Machine-learning estimates, not calculations

Q: What does estimated r2SCAN+rVV10 give for pyrochlore lanthanum zirconate (110)/cubic Cu$_{3}$VS$_{4}$ (110)?
A: The work of separation is 0.77 J/m².

Task: estimate the estimated r2SCAN+rVV10 result for monoclinic indium tantalate (11-1)/monoclinic tantalum oxynitride (111).
Answer: work of separation 2.6 J/m²

Task: estimate the estimated r2SCAN+rVV10 result for hexagonal holmium (10-10)/CrB-type tantalum monoboride (001).
Answer: work of separation 3.53 J/m²

Q: What does estimated r2SCAN+rVV10 give for the strontium (111)–platinum silicide (111) interface (remark: this method has passed no lab check, and failed one on pairs that react)?
A: The work of separation is 2.26 J/m².

Q: What does estimated r2SCAN+rVV10 give for P-3m1 Ta2C(0001) on P-62m Pd2Si(0001)?
A: The work of separation is 4.62 J/m².

Q: What does estimated r2SCAN+rVV10 give for R-3m RbDyO2(0001) on Pn-3m Cu2O(111)?
A: The work of separation is 0.6 J/m².

Task: estimate the estimated r2SCAN+rVV10 result for La(111) on Al-ended LiAlO2(101) (γ-LiAlO2 structure) (remark: this method failed a lab check: a work of adhesion's change between two substrates).
Answer: work of separation 2.17 J/m²

Task: estimate the estimated r2SCAN+rVV10 result for hexagonal niobium nitride (10-10)/hcp erbium (10-10).
Answer: work of separation 3.67 J/m²

Q: What does estimated r2SCAN+rVV10 give for cubic SrHg (100)/tetragonal Hf$_{3}$Ge$_{2}$ (111)?
A: The work of separation is 2.07 J/m².

Task: estimate the estimated r2SCAN+rVV10 result for cubic nickel monoaluminide (110)/cubic LaMg (100).
Answer: work of separation 2.34 J/m²

Task: estimate the estimated r2SCAN+rVV10 result for tetragonal AgYTe$_{2}$ (100)/cubic rubidium hexachlorotellurate (100).
Answer: work of separation 0.43 J/m²

Q: What does estimated r2SCAN+rVV10 give for the zirconium (0001)–hafnium nitride (110) interface (remark: this method has passed no lab check, and failed one on pairs that react)?
A: The work of separation is 4.1 J/m².

Q: What does estimated r2SCAN+rVV10 give for fcc rhodium (110)/cubic yttrium oxide (110) (remark: this method failed a lab check: work of separation)?
A: The work of separation is 2.1 J/m².

Task: estimate the estimated r2SCAN+rVV10 result for hexagonal magnesium (0001)/PbFCl-type lanthanum fluorosulfide (001) (remark: this method failed a lab check: work of separation).
Answer: work of separation 0.61 J/m²

Task: estimate the estimated r2SCAN+rVV10 result for the gold (001)–ceria (111) interface (remark: this method failed a lab check: a work of adhesion's change between two substrates).
Answer: work of separation 0.82 J/m²

Task: estimate the estimated r2SCAN+rVV10 result for cubic LaMg (110)/PbFCl-type barium hydride chloride (001) (remark: this method failed a lab check: work of separation).
Answer: work of separation 0.37 J/m²

Q: What does estimated r2SCAN+rVV10 give for rhombohedral aluminum carbide (0001)/trigonal tin diselenide (0001)?
A: The work of separation is 0.4 J/m².

Q: What does estimated r2SCAN+rVV10 give for Pm-3m MgAg(100) on Fd-3m ZnGa2O4(110) (remark: this method failed a lab check: work of separation)?
A: The work of separation is 1.87 J/m².

Task: estimate the estimated r2SCAN+rVV10 result for P-6m2 LiPd(10-10) on P63/mmc MoS2(0001) (remark: this method failed a lab check: work of separation).
Answer: work of separation 1.39 J/m²

Q: What does estimated r2SCAN+rVV10 give for cubic hafnium carbide (100)/cubic magnesium stannide (110) (remark: this method failed a lab check: work of separation)?
A: The work of separation is 1.36 J/m².

Task: estimate the estimated r2SCAN+rVV10 result for Pm-3n V3Ge(111) on Fm-3m Rb2PtCl6(111) (remark: this method failed a lab check: work of separation).
Answer: work of separation 1.77 J/m²

Q: What does estimated r2SCAN+rVV10 give for cubic calcium (100)/hexagonal silicon nitride (10-10) (remark: this method failed a lab check: work of separation)?
A: The work of separation is 2.79 J/m².

Task: estimate the estimated r2SCAN+rVV10 result for hexagonal BaAg$_{5}$ (11-21)/Chevrel-phase Mo$_{3}$Te$_{4}$ (10-11).
Answer: work of separation 1.36 J/m²

Q: What does estimated r2SCAN+rVV10 give for hexagonal tantalum diboride (0001)/fcc lead (100)?
A: The work of separation is 2.57 J/m².